Surrogate-model predictions

At the estimated r2SCAN+rVV10 level, the Cu2ZnGeS4(001) [I-42m]/GaN(10-10) [P63mc] interface shows a work of separation W_sep of 0.89 J/m².
At the estimated r2SCAN+rVV10 level, the NiSi(001) [Pnma]/ScAlN2(110) [Pmc21] [wurtzite (10-10)] interface (remark: this method failed a lab check: work of separation) shows a work of separation W_sep of 3.15 J/m².
At the estimated r2SCAN+rVV10 level, the Nb5Te4(100) [I4/m]/ZnGeP2(100) [I-42d] interface (remark: this method failed a lab check: work of separation) shows a work of separation W_sep of 0.84 J/m².
According to estimated r2SCAN+rVV10, Cmcm TaB(010) on R-3m Ba3Nb2O8(01-12) (remark: this method failed a lab check: work of separation) has a work of separation W_sep of 1.78 J/m².
According to estimated r2SCAN+rVV10, the Ir2P(110) [Fm-3m]/TaN(11-20) [P-62m] interface has a work of separation W_sep of 2 J/m².
At the estimated r2SCAN+rVV10 level, P-421c Pd4Se(100) on Pa-3 CuS2(110) shows a work of separation W_sep of 2.38 J/m².
At the estimated r2SCAN+rVV10 level, the CoSi2(111) [Fm-3m]/GaAsO4(0001) [P3121] interface (remark: this method failed a lab check: work of separation) shows a work of separation W_sep of 1.16 J/m².
According to estimated r2SCAN+rVV10, Nb(110) on OsB2(110) (ruthenium diboride structure) (remark: this method has passed no lab check, and failed one on pairs that react) has a work of separation W_sep of 4.96 J/m².
At the estimated r2SCAN+rVV10 level, the FePt(101) [P4/mmm]/LaCd(100) [Pm-3m] interface shows a work of separation W_sep of 3.33 J/m².
At the estimated r2SCAN+rVV10 level, the V3Si(110) [Pm-3n]/TiB(001) [Pnma] interface shows a work of separation W_sep of 5.84 J/m².
At the estimated r2SCAN+rVV10 level, the TaB(010) [Cmcm]/Y2Si2O7(010) [C2/m] interface (remark: this method failed a lab check: work of separation) shows a work of separation W_sep of 2.16 J/m².
According to estimated r2SCAN+rVV10, the TiC(001)/Ce(001) interface (remark: this method has passed no lab check, and failed one on pairs that react) has a work of separation W_sep of 2.36 J/m².
According to estimated r2SCAN+rVV10, the SrGa4(112) [I4/mmm]/LaPt2(100) [Fd-3m] interface has a work of separation W_sep of 2.14 J/m².
According to estimated r2SCAN+rVV10, the TbN(100) [Fm-3m]/BaHI(001) [P4/nmm] interface has a work of separation W_sep of 0.27 J/m².
At the estimated r2SCAN+rVV10 level, the Ti2GaC(0001) [P63/mmc]/ScPd3(110) [Pm-3m] interface shows a work of separation W_sep of 4.43 J/m².
At the estimated r2SCAN+rVV10 level, the YZn(100) [Pm-3m]/Ca2Nb2O7(110) [Fd-3m] interface (remark: this method failed a lab check: work of separation) shows a work of separation W_sep of 1.63 J/m².
According to estimated r2SCAN+rVV10, the Rb2PtC2(10-10) [P-3m1]/ZnO(10-10) [P63mc] interface has a work of separation W_sep of 0.54 J/m².
According to estimated r2SCAN+rVV10, the NdCd(111) [Pm-3m]/ScB12(111) [Fm-3m] interface has a work of separation W_sep of 4.08 J/m².
At the estimated r2SCAN+rVV10 level, P63mc Ru7B3(10-10) on R-3c Ga2O3(10-11) (remark: this method failed a lab check: work of separation) shows a work of separation W_sep of 2.39 J/m².
At the estimated r2SCAN+rVV10 level, Ir(001) on NiSi2(111) (fluorite structure) (remark: this method has passed no lab check, and failed one on pairs that react) shows a work of separation W_sep of 4.66 J/m².
At the estimated r2SCAN+rVV10 level, the ScPd3(110) [Pm-3m]/PbTiO3(100) [P4mm] interface (remark: this method failed a lab check: work of separation) shows a work of separation W_sep of 2.08 J/m².
According to estimated r2SCAN+rVV10, the HfGeO4(112)/Sr(111) interface (remark: this method failed a lab check: a work of adhesion's change between two substrates) has a work of separation W_sep of 2.47 J/m².
According to estimated r2SCAN+rVV10, the V3Si(110) [Pm-3n]/HfIr3(110) [Pm-3m] interface has a work of separation W_sep of 7.07 J/m².
At the estimated r2SCAN+rVV10 level, the Co(110) [Fm-3m]/MgBe2N2(0001) [P-3m1] interface (remark: this method failed a lab check: work of separation) shows a work of separation W_sep of 2.01 J/m².
At the estimated r2SCAN+rVV10 level, the RuO2(110) [P42/mnm]/K3OI(110) [Pm-3m] interface (remark: this method failed a lab check: work of separation) shows a work of separation W_sep of 0.7 J/m².
According to estimated r2SCAN+rVV10, the AlInN2(010) [Pmc21] [wurtzite (10-10)]/Rh2O3(100) [Pbcn] interface has a work of separation W_sep of 1.93 J/m².
According to estimated r2SCAN+rVV10, Cu(111) on ZnTiO3(10−14) (ilmenite structure) (remark: this method failed a lab check: a work of adhesion's change between two substrates) has a work of separation W_sep of 1.06 J/m².
At the estimated r2SCAN+rVV10 level, the Pt(111) [Fm-3m]/Li3Sb(111) [Fm-3m] interface (remark: this method failed a lab check: work of separation) shows a work of separation W_sep of 1.88 J/m².
According to estimated r2SCAN+rVV10, the Hf5Ge3(0001) [P63/mcm]/Pt2Si(101) [I4/mmm] interface has a work of separation W_sep of 3.64 J/m².
At the estimated r2SCAN+rVV10 level, the NiSi(001) [Pnma]/Mo(100) [Im-3m] interface shows a work of separation W_sep of 4.75 J/m².
At the estimated r2SCAN+rVV10 level, Imma BaAg2(011) on Pm-3m ScPd3(111) shows a work of separation W_sep of 1.99 J/m².
At the estimated r2SCAN+rVV10 level, Pm-3m ThTe(111) on Cmc21 Mg2PN3(100) (remark: this method failed a lab check: work of separation) shows a work of separation W_sep of 1.45 J/m².